LiCeAgBiSe4 in P2/m, no. 10 by ML-r²SCAN → average electron effective mass 0.42 m0
As5Fe6Ga in Cmmm, no. 65 by ML-r²SCAN → bulk modulus 88 GPa
YScZr4V6N6 in Pmm2, (101) surface by ML-r²SCAN → specific surface energy 2.06 J m⁻²
CdSi9HgIr2S5(100) in Cc, no. 9, from the bulk band edges by ML-r²SCAN → ionisation energy 5.42 eV
MgI2(01-11) (P-3m1)/Sr2TiO4(001) (I4/mmm) interface by ML-r2SCAN+rVV10 with HSE06 band edges → band offset VBM(MgI2) − VBM(Sr2TiO4) 0.20 eV
Ir(100) (Fm-3m)/Ni3Ge(100) (Pm-3m) by ML-r2SCAN+rVV10 (remark: this method failed a lab check) → W_sep 5.93 J m⁻²
CeRh3 in Pm-3m, no. 221 by ML-PBEsol with spin–orbit coupling → resistivity ρ at 300 K 13.2 μΩ·cm
Y4ScAs5 in I4/m, no. 87 by ML-r²SCAN → free-carrier plasma frequency 1.81 eV
IrSn4 in I41/acd, no. 142 by ML-r²SCAN → modulus of rigidity 45.6 GPa
R-3m PtCoO2(0001) on Fm-3m LiF(100) by ML-r2SCAN+rVV10 with HSE06 band edges (remark: this method failed a lab check) → Ec − EF at the interface 5.02 eV
Ca3AsN(100) (Pnma)/Ag3PO4(100) (P-43n) by ML-r2SCAN+rVV10 (remark: this method failed a lab check) → W_sep 2.27 J m⁻²
crystalline WYC2/amorphous Al2O3 stack, interfacial oxygen 4.5 nm⁻² by ML-r²SCAN (remark: a learned potential made the glass; this method failed a lab check) → gate electrode EWF 3.73 eV
melt-quenched amorphous Zn0.56Ge0.28Ga0.16O1.36 by ML-r²SCAN (remark: a learned potential made the glass) → total dielectric constant (electronic + ionic) 11.2
W in Pd at 400 K by ML-r²SCAN → grain boundary segregation free energy -0.18 eV
La8PdIn2 in Immm, no. 71 by ML-r²SCAN → free-carrier plasma frequency 2.38 eV
Hf6Mg8Zn6Fe3 in C2/m by ML-r²SCAN → free-carrier plasma frequency 2.34 eV
Mg2Si(110) (Fm-3m)/Ag2O(110) (Pn-3m) interface by ML-r2SCAN+rVV10 with HSE06 band edges → band offset VBM(Mg2Si) − VBM(Ag2O) 1.09 eV
Nb impurity in Au at T = 700 K by ML-r²SCAN → grain boundary segregation free energy -0.19 eV
NaYSn in P63mc, no. 186 by ML-HSE06 → predicted energy band gap 0.00 eV
Fe5Rh6Sb in Cmmm, no. 65 by ML-r²SCAN → free-carrier plasma frequency 3.94 eV
K3YTe3 in P213, no. 198 by ML-HSE06 → electronic part of the relative permittivity (εel) 4.46
FeGe/AlN(0001) interface by ML-r²SCAN → interface energy 2.42 J m⁻²
Hg3Nb2(SO4)Cl10 in Fdd2, no. 43 by ML-r2SCAN+rVV10 → hole effective mass mh* 5.4 m0
AlAgAsPS2 in R3m, no. 160 by ML-HSE06 → predicted energy band gap 1.45 eV